# A fitted model's guesses for materials that may not exist (not simulated directly)

Task: estimate the ML-r2SCAN+rVV10 result for C13H22In2Al2Co (space group P-1, triclinic).
Answer: me* 5.6 m0

Task: estimate the ML-r2SCAN result for the (001) surface of Cs8Zr7MoF32 (space group P-1).
Answer: surface energy 0.17 J/m2